# Output of a DFT surrogate (not simulated directly)

With ML-r2SCAN, we obtain for B2 Ca1 O13 S3 [P21/m] an electron polaron stabilization energy of 204 meV. With ML-r2SCAN, we obtain for Ca1 F8 In2 [C2/m] an electron polaron stabilization energy of 203 meV. With ML-r2SCAN+rVV10 and r2SCAN, we obtain for Cs6OI4 [R-3c] an electron polaron stabilization energy of 52 meV. With ML-r2SCAN, we obtain for Sr10Zn3Te6MoO34 [P-1] an electron polaron stabilization energy of 200 meV.